Estimates, from a fitted model

# ML-estimated polycrystalline bulk modulus [GPa]; ML-estimated atomic volume Ω [Å³]; ML-estimated thermal conductivity [W/(m K)]
Ca0.7Y0.12F2.3 (Fm-3m, No. 225) is 61 13.6 2.2
Mg0.9Hg0.1S is 72 18.4 2.0
MnEu2Ge2O7 (P-421m, No. 113) is 92 15.2 2.7
TbSeBr is 27.6 30 1.8
H3Pr is 75 10.9 4.6
Ba3P2 is 34.4 35 1.0
La0.01Mg2.99Sb2 is 38.3 26 1.6
Co5SrAs3 is 119 14.8 2.3
Be3P2 is 98 12.8 20
NbFe1.95Co0.05 is 219 13.2 10
RbYF4 is 48.5 16.7 2.5
BaMg8Sb6 is 37.2 29 2.7
NiCoCu is 164 11.3 110
ErCrPO6 (P-31c) is 146 11.4 4.1
AlZr4N3 is 195 14.1 11
CoSi12Os4 is 203 13.7 11
Fe0.94Al0.06 is 153 11.9 39
Fe0.01Cr1.99O3 is 233 9.6 14
ordered Sr0.5Ba0.5SiO3 is 77 14.7 1.6
Ti5In5O17 is 205 11.4 2.6
GaO2 is 193 10.3 14
Ba1.9Sr0.1GdSbO6 is 138 15.3 2.8
HfZrS is 135 19.0 18
PbAl2Ge2O8 is 73 14.2 2.2